Surrogate-model predictions

According to estimated r2SCAN+rVV10, Pm$\bar{3}$m SmRh(110) on Cmcm V$_2$B$_3$(010) has a work of separation of 3.72 J/m².
According to estimated r2SCAN+rVV10, P6$_3$/mmc Os(0001) on P6/mmm ThNi$_2$(0001) has a work of separation of 4.62 J/m².